Surrogate-model predictions

ZrRh₃(110)/cubic lead titanate (110) junction
functional: surrogate r2SCAN+rVV10
remark: this method failed a lab check: work of separation
work of separation: 2.82 J/m^2